At the ML-DFT-r2SCAN level, TaC2 (space group P6/mmm, #191) shows an orientation-averaged linear expansion coefficient α(300 K) of 6 10⁻⁶/K. According to ML-r²SCAN+rVV10, ScB3Te6 (space group R-3m, #166) has an orientation-averaged linear expansion coefficient α(300 K) of 12 10⁻⁶/K. According to ML-r²SCAN+rVV10, quasi-harmonic to first order, TaSi15B8P8 (space group C2, #5) has a r2SCAN-calculated average linear thermal expansivity at room temperature of 3 10⁻⁶/K. According to ML-r²SCAN+rVV10, quasi-harmonic to first order, GaO (space group Pnnm) has a r2SCAN-calculated average linear thermal expansivity at room temperature of 10 10⁻⁶/K. According to ML-r²SCAN, quasi-harmonic to first order, Ga4CuGe (space group R3m, #160) has a r2SCAN-calculated average linear thermal expansivity at room temperature of 20 10⁻⁶/K. According to ML-DFT-r2SCAN, zinc(II) fluoride (space group Fm-3m, #225) has an orientation-averaged linear expansion coefficient α(300 K) of 16 10⁻⁶/K. According to ML-DFT-r2SCAN, CuGeBiSe (space group Pm-3m, #221) has an orientation-averaged linear expansion coefficient α(300 K) of 19 10⁻⁶/K. According to ML-r²SCAN, quasi-harmonic to first order, Sn3PtS8 (space group P2/c, #13) has a r2SCAN-calculated average linear thermal expansivity at room temperature of 10 10⁻⁶/K. According to ML-r²SCAN, quasi-harmonic to first order, BaZr2 (space group P-62m, #189) has a r2SCAN-calculated average linear thermal expansivity at room temperature of 13 10⁻⁶/K. According to ML-r²SCAN+rVV10, quasi-harmonic to first order, HfLiCsSe3 (space group P21/m, #11) has a r2SCAN-calculated average linear thermal expansivity at room temperature of 20 10⁻⁶/K. According to ML-r²SCAN, quasi-harmonic to first order, Ga3Be2Cu5Y2 (space group C2/m, #12) has a r2SCAN-calculated average linear thermal expansivity at room temperature of 14 10⁻⁶/K. At the ML-r²SCAN, quasi-harmonic to first order level, Er3CSe2 (space group P-3m1, #164) shows a r2SCAN-calculated average linear thermal expansivity at room temperature of 10 10⁻⁶/K. According to ML-r²SCAN, quasi-harmonic to first order, Ru2CaSiAs (space group I4mm, #107) has a r2SCAN-calculated average linear thermal expansivity at room temperature of 9 10⁻⁶/K. According to ML-DFT-r2SCAN, HoMn2Ag4Au3 (space group P63/mmc) has an orientation-averaged linear expansion coefficient α(300 K) of 17 10⁻⁶/K. According to ML-r²SCAN, quasi-harmonic to first order, Zr2Ge (space group P-62m, #189) has a r2SCAN-calculated average linear thermal expansivity at room temperature of 8 10⁻⁶/K. According to ML-DFT-r2SCAN, Ti3Y4O12 (space group R-3, #148) has an orientation-averaged linear expansion coefficient α(300 K) of 10 10⁻⁶/K. According to ML-r²SCAN, quasi-harmonic to first order, Zr3Hf5N2 (space group C2/m, #12) has a r2SCAN-calculated average linear thermal expansivity at room temperature of 6 10⁻⁶/K. At the ML-r²SCAN, quasi-harmonic to first order level, AlLi16B15Se32 (space group I4/mmm, #139) shows a r2SCAN-calculated average linear thermal expansivity at room temperature of 17 10⁻⁶/K. According to ML-DFT-r2SCAN, RbSi2O3(AsO4) (space group P42/m) has an orientation-averaged linear expansion coefficient α(300 K) of 12 10⁻⁶/K. At the ML-r²SCAN, quasi-harmonic to first order level, C16H16O4S (space group P-1, #2) shows a r2SCAN-calculated average linear thermal expansivity at room temperature of 23 10⁻⁶/K. According to ML-r²SCAN, quasi-harmonic to first order, aluminium diboride (space group P6/mmm, #191) has a r2SCAN-calculated average linear thermal expansivity at room temperature of 11 10⁻⁶/K. At the ML-r²SCAN, quasi-harmonic to first order level, pyrochlore yttrium iridate shows a r2SCAN-calculated average linear thermal expansivity at room temperature of 7 10⁻⁶/K. At the ML-r²SCAN, quasi-harmonic to first order level, Cu4Fe2Ga5Y (space group Cmm2, #35) shows a r2SCAN-calculated average linear thermal expansivity at room temperature of 15 10⁻⁶/K. According to ML-DFT-r2SCAN, Ga12FeMn (space group Pm, #6) has an orientation-averaged linear expansion coefficient α(300 K) of 19 10⁻⁶/K.